* Sr24ScAl26Cu2 in R-3m: ML-r2SCAN shear modulus 26.0 GPa
* tetragonal V7Cd7Ga2Pd14N in I-4m2: ML-r2SCAN shear modulus 47.0 GPa
* Li2CaF4 in P4122: ML-r2SCAN+rVV10 shear modulus 26.9 GPa
* orthorhombic zinc silicide Zn3Si in Fddd: ML-r2SCAN shear modulus 22.7 GPa
* trigonal scandium yttrium antimonide ScY2Sb3 in P-3m1: ML-r2SCAN+rVV10 shear modulus 40.3 GPa
* hexagonal SAg2Nb3 in P6/mmm: ML-r2SCAN shear modulus 58 GPa
* Ba2Nd2(B2O5)(BO3)2 in P21/c: ML-r2SCAN shear modulus 40.8 GPa
* orthorhombic Cu2CdGeS4 in Pmn21: ML-r2SCAN+rVV10 shear modulus 29.0 GPa
* orthorhombic YbP2S4 in Cccm: ML-r2SCAN+rVV10 shear modulus 18.0 GPa
* hexagonal V-Ga compound V5Ga4 in P63/mcm: ML-r2SCAN shear modulus 90 GPa
* monoclinic ZnHAuSe7Br2Cl in C2/c: ML-r2SCAN+rVV10 shear modulus 9.0 GPa
* triclinic Mg-Mo-Ni compound Mg3MoNi8 in P1: ML-r2SCAN shear modulus 70 GPa
* tetragonal yttrium hafnium lead nitride Y7Hf2PbN6 in P4mm: ML-PBEsol shear modulus 77 GPa
* orthorhombic NaGeB3O7 in Pna21: ML-r2SCAN shear modulus 27.1 GPa
* tetragonal titanium iron hydride Ti3Fe6H8 in I41/a: ML-PBEsol shear modulus 71 GPa
* tetragonal niobium platinum germanide NbPtGe in I4/mmm: ML-r2SCAN shear modulus 72 GPa
* Ge5As5P24 in Pc: ML-r2SCAN+rVV10 shear modulus 24.6 GPa
* triclinic CsCrFe4ClO9 in P-1: ML-r2SCAN shear modulus 21.4 GPa
* cubic W3SiC in Im-3m: ML-r2SCAN shear modulus 121 GPa
* trigonal ordered In2.5Ga0.5O4 in P31c: ML-PBEsol shear modulus 43.7 GPa
* hexagonal manganese platinum silicide Mn2Pt3Si in P63/mmc: ML-r2SCAN shear modulus 75 GPa
* cubic palladium silver phosphide Pd6Ag2P in Fm-3m: ML-r2SCAN shear modulus 35.2 GPa
* rhombohedral potassium silver beryllium fluoride KAg2Be2F7 in R32: ML-r2SCAN shear modulus 11.6 GPa
* tetragonal hafnium zirconium niobium nitride Hf2ZrNb2N5 in I4/mmm: ML-r2SCAN shear modulus 160 GPa